Rough figures, taken from calculations and perturbed at random.

The entry for Hf migration by the interstitial mechanism in Al2O3 (R-3c, corundum, charge +4) (remark: 1 of the search's elastic bands or relaxations gave no result, which could hide a lower path) records the approximate r2SCAN 3D migration barrier as about 4.3 eV.
The approximate r2SCAN number for the barrier to migration in the [0 1 0] direction of Pt diffusing interstitially in β-Ga2O3 (doubly positive) is 1.6 eV.
In the case of S diffusing interstitially in α-quartz GeO2 (net charge 0), the barrier to migration in the [0 0 1] direction from approximate r2SCAN is 0.7 eV.
Next is migration of the Al_{Pt}–V_{Pt} pair in fcc Pt, where approximate r2SCAN puts the 3D migration barrier at about 1.1 eV.
In approximate r2SCAN, the 3D migration barrier associated with migration of the Mn_{Ta}–V_{Ta} pair in rocksalt TaC (remark: The lowest form has the vacancy as far from the guest as the definition allows, so they may repel, and be kept together only by the definition) is 4.80 eV.
Within the approximate HSE06 approximation, the barrier to migration in the [0 0 1] direction for Li migration by the interstitial mechanism in Si2N2O (Cmc21, orthorhombic, charge +1) takes the value 0.4 eV.
The approximate r2SCAN number for the 2D migration barrier in the (0 0 1) plane of migration of the S_{N}–V_{N} pair in WC-type TaN is about 5.11 eV.
The value we adopt for the approximate r2SCAN barrier to migration in the [0 0 1] direction of Ta diffusing interstitially in β-Si3N4 (doubly positive, unpaired electrons: 3) is about 2.18 eV.
The approximate r2SCAN result for the 2D migration barrier in the (0 0 1) plane of Sb diffusing interstitially in bulk 2H-WS2 (net charge 0, unpaired electrons: 1) (remark: r2SCAN's barrier changed by -0.34 eV from the smaller supercell to the larger, so it may not be converged in the cell's size) is 0.64 eV.
[approximate r2SCAN] The 3D migration barrier for Co diffusing interstitially in cuprite Cu2O (net charge 0, unpaired electrons: 3) (remark: The search reached its limit of time before it had tried every likely hop, so a lower path is likelier than usual; Not every hop of the path was converged in the final supercell) is about 1.0 eV.
System: Sc migration by the vacancy mechanism in GaN (P63mc, wurtzite, on Ga's site, paired with a vacancy of Ga, charge -3); functional: approximate HSE06; 2D migration barrier in the (0 0 1) plane: about 2.22 eV.
Question: For Al diffusing interstitially in α-quartz GeO2 (triply positive), what is the barrier to migration in the [0 0 1] direction in approximate HSE06? Answer: 0.3 eV.
For P migration by the vacancy mechanism in GaAs (F-43m, zinc-blende, on As's site, paired with a vacancy of As, charge -1), the 3D migration barrier at the approximate r2SCAN level of theory is 2.82 eV.
Q: What is the approximate r2SCAN 3D migration barrier for Na diffusing interstitially in zincblende ZnS (singly positive)? A: 0.78 eV.
As for migration of the Si_{Ti}–V_{Ti} pair in anatase TiO2 (net charge -4), the barrier to migration in the [1 0 0] direction with approximate HSE06 comes out at 1.5 eV.
For Br diffusing interstitially in hexagonal La2O3 (singly positive), we find the approximate r2SCAN 2D migration barrier in the (0 0 1) plane to be 2.5 eV.
Method: approximate HSE06; property: 3D migration barrier; structure: Ga diffusing interstitially in anatase TiO2 (triply positive); value: about 0.48 eV.
Checked the approximate HSE06 barrier to migration in the [0 0 1] direction for Al migration by the interstitial mechanism in GeO2 (P42/mnm, rutile, charge +3) and got 1.1 eV.
